Values estimated by a neural network for known or invented materials (not first-principles results).

When glassy AlSiZrON (17.5 at.% Al, 17.1 at.% Si, 5.2 at.% Zr, 39.8 at.% O and 20.5 at.% N) is calculated with ML-r2SCAN+rVV10 (remark: a learned potential made the glass), the Young's modulus is 153 GPa.
We ran ML-r2SCAN+rVV10 on glassy silicon barium oxide (Si<sub>0.76</sub>Ba<sub>0.24</sub>O<sub>1.76</sub>) (remark: a learned potential made the glass) and found that its Young's modulus is 55 GPa.
We ran ML-GW (G0W0@HSE06) on rhombohedral CuInAsTe (R3m) and found that its estimated band gap is 0.2 eV.
When amorphous Sb93Ta7 oxynitride with 6% N is calculated with ML-hybrid DFT (HSE06) (remark: a learned potential made the glass), the estimated gap with tail states is 3.0 eV.
We ran ML-DFT (r2SCAN) on orthorhombic Sc<sub>8</sub>GaAl<sub>2</sub> (Immm) and found that its plasma frequency is 1.9 eV.
We ran ML-DFT (r2SCAN) on Sc2Y3Ta4 (P-3m1) and found that its shear modulus is 31 GPa.
We ran ML-DFT (r2SCAN) on monoclinic CdGe<sub>2</sub> (C2/c) (remark: without LO-TO splitting) and found that its top optical phonon is 241 cm-1.
When the amorphous Ba<sub>0.6</sub>Si<sub>0.4</sub>O<sub>1.2</sub>N<sub>0.13</sub>/4H-SiC interface is calculated with ML-r2SCAN with hybrid band edges (remark: a learned potential made the glass; this method failed a lab check), the electron barrier is 0.9 eV.
When Mn4Ni7Si6 (P-62m) is calculated with ML-DFT (r2SCAN), the energy of formation is -0.5 eV/atom.
When monoclinic AlCr<sub>2</sub>V<sub>3</sub>O<sub>12</sub> (C2/m) is calculated with ML-r2SCAN+U (remark: without LO-TO splitting), the top optical phonon is 944 cm-1.
When P63/mmc InGaO3(10-12) on Fd-3m Si(110) is calculated with ML-r2SCAN+rVV10 (remark: this method failed a lab check), the work of separation is 2.5 J/m².
When the magnesium silicon nitride (010)–CuZn (110) interface is calculated with ML-r2SCAN+rVV10 with HSE06 band edges, the electron barrier is 3.0 eV.